Machine-learning estimates, not calculations

When the complex formed by manganese on the gallium site and tin on the gallium site in InGaZnO4 (indium gallium zinc oxide) (P2/m, no. 10) (alloy with ordered site occupancy) is calculated with ML-DFT-HSE06, the E_b for (Mn_Ga-Sn_Ga)^{+} formed from Mn_Ga^{0} + Sn_Ga^{+} (positive means attraction) is 0.08 eV.
We ran estimated DFT-HSE06 on Mn on Ga's site next to Ti on Ga's site in wurtzite GaN (P63mc) and found that its E_b for E_F = E_v + E_g/2 (positive means attraction) is 0.66 eV.
When the complex formed by tellurium on the carbon site and a carbon-site vacancy in 4H-carborundum is calculated with estimated DFT-HSE06, the E_b for (Te_C-V_C)^{3+} formed from Te_C^{2+} + V_C^{+} (positive means attraction) is 0.68 eV.
When the complex formed by tellurium on the oxygen site and a hafnium interstitial in HfZrO4 (hafnium zirconate) (Pc, no. 7) (alloy with ordered site occupancy) is calculated with ML-DFT-HSE06, the E_b for (Te_O-Hf_i)^{4+} formed from Te_O^{0} + Hf_i^{4+} (positive means attraction) is 0.64 eV.
We ran estimated DFT-HSE06 on the complex formed by an indium substitutional and a lutetium substitutional in Ge (germanium) and found that its E_b for (In_Ge-Lu_Ge)^{0} formed from In_Ge^{-} + Lu_Ge^{+} (positive means attraction) is 0.88 eV.
We ran surrogate DFT-HSE06 on the complex formed by a carbon interstitial defect and a sodium interstitial defect in HfO2 (hafnium(IV) oxide) (Pca21, no. 29) and found that its E_b for (C_i-Na_i)^{3-} formed from C_i^{2-} + Na_i^{-} (positive means attraction) is 0.56 eV.
We ran surrogate DFT-HSE06 on the complex formed by a lithium interstitial defect and a nickel interstitial defect in beta-gallium sesquioxide and found that its E_b for (Li_i-Ni_i)^{+} formed from Li_i^{+} + Ni_i^{0} (positive means attraction) is 0.19 eV.
When Sb on Ge's site next to interstitial C in rutile GeO2 (P42/mnm) is calculated with surrogate DFT-HSE06, the E_b for (Sb_Ge-C_i)^{+} formed from Sb_Ge^{+} + C_i^{0} (positive means attraction) is 0.33 eV.
We ran ML-estimated DFT-HSE06 on the complex formed by oxygen on the nitrogen site and tin on the aluminum site in AlN (aluminium nitride) and found that its E_b for (O_N-Sn_Al)^{2+} formed from O_N^{+} + Sn_Al^{+} (positive means attraction) is -0.88 eV.
We ran surrogate DFT-HSE06 on the complex formed by molybdenum on the indium site and a nickel interstitial defect in bixbyite diindium trioxide and found that its E_b for Fermi level at the host's own trapped hole's level (positive means attraction) is -3.02 eV.
We ran surrogate DFT-HSE06 on the complex formed by a chromium interstitial defect and an oxygen interstitial in monoclinic zirconium(IV) oxide (P21/c, no. 14) and found that its E_b for (Cr_i-O_i)^{3+} formed from Cr_i^{3+} + O_i^{0} (positive means attraction) is 0.22 eV.
We ran ML-predicted DFT-HSE06 on the complex formed by nitrogen on the oxygen site and titanium on the scandium site in C-type scandium sesquioxide and found that its E_b for (N_O-Ti_Sc)^{0} formed from N_O^{-} + Ti_Sc^{+} (positive means attraction) is 0.85 eV.
We ran ML-DFT-HSE06 on the complex formed by boron on the gallium site and carbon on the gallium site in GaAs (gallium monoarsenide) and found that its E_b for neutral defects (positive means attraction) is 0 eV.